Calculated results with some random noise added

| Crystal | Space group | System | Theory | Remark | Result |
|---|---|---|---|---|---|
| monoclinic HfO2 | P21/c | Nb on Hf's site next to interstitial H | approximate DFT-HSE06 | - | Eb for Nb_Hf^{•} + H_i^{•} → (Nb_Hf-H_i)^{••} (positive if bound) 0.13 eV |
| Ge-I | - | Sb–C defect pair (SbGe–CGe) | approximate DFT-HSE06 | - | Eb for C_Ge^{×} + Sb_Ge^{•} → (C_Ge-Sb_Ge)^{•} (positive if bound) 0.02 eV |
| α-quartz SiO2 | P3_221, trigonal | Mg–Mg defect pair (MgSi–MgSi) | approximate DFT-HSE06 | Mg_Si–Mg_Si(-4) may not be converged; Mg_Si–Mg_Si can rearrange into a lower defect | Eb for Mg_Si′′ + Mg_Si′′ → (Mg_Si-Mg_Si)′′′′ (positive if bound) -2.77 eV |
| β-Ga2O3 | C2/m, monoclinic | Ge–Al defect pair (GeGa–AlGa) | approximate DFT-HSE06 | - | Eb for neutral pair from neutral constituents (positive if bound) -0.72 eV |
| wurtzite ZnO | - | vacancy–Ga defect pair (VZn–GaZn) | approximate DFT-HSE06 | - | Eb for neutral pair from neutral constituents (positive if bound) 2.15 eV |
| hafnium zirconium oxide HfZrO4 | Pc, monoclinic | vacancy–vacancy defect pair (VO–VHf), an ordered alloy | approximate DFT-HSE06 | the host may rearrange around v_Hf–v_O(+2); a lower state of v_Hf–v_O(+2) may be missing; v_Hf(0) can rearrange into a lower defect; the host may rearrange around v_Hf(0); v_Hf can rearrange into a lower defect | Eb for Vac_Hf^{×} + Vac_O^{••} → (Vac_Hf-Vac_O)^{••} (positive if bound) 1.32 eV |
| 4H-SiC | P63mc | Be on Si's site next to Mg on Si's site | approximate DFT-HSE06 | - | Eb for Be_Si′′ + Mg_Si′ → (Be_Si-Mg_Si)′′′ (positive if bound) -0.11 eV |
| hexagonal GaN | - | vacancy–Cd defect pair (VN–CdGa) | approximate DFT-HSE06 | - | Eb for p-type limit, EF = Ev (positive if bound) 1.66 eV |
| wurtzite AlN | P6_3mc, hexagonal | Ca–C defect pair (CaAl–CN) | approximate DFT-HSE06 | - | Eb for C_N′ + Ca_Al′ → (C_N-Ca_Al)′′ (positive if bound) -1.06 eV |
| InGaZnO4 | P2/m | Zn on Ga's site next to a vacancy of In, an ordered alloy | approximate DFT-HSE06 | Zn_Ga–v_In(+1) can rearrange into a lower defect; the host may rearrange around Zn_Ga–v_In(+1); a lower state of Zn_Ga–v_In(+1) may be missing; Zn_Ga–v_In can rearrange into a lower defect; the host may rearrange around v_In(0) | Eb for Zn_Ga^{•} + Vac_In^{×} → (Zn_Ga-Vac_In)^{•} (positive if bound) 1.16 eV |
| monoclinic ZrO2 | - | Sr–Sr defect pair (SrZr–SrZr) | approximate DFT-HSE06 | the host may rearrange around Sr_Zr–Sr_Zr(0); the host may rearrange around Sr_Zr(0) | Eb for neutral pair from neutral constituents (positive if bound) 1.4 eV |
| HfSiO4 | I4_1/amd, tetragonal | P–F defect pair (PSi–FO) | approximate DFT-HSE06 | the host may rearrange around F_O(-1); some electrons of P_Si(-3) may be the host's own | Eb for F_O′ + P_Si′′′ → (F_O-P_Si)′′′′ (positive if bound) 1.7 eV |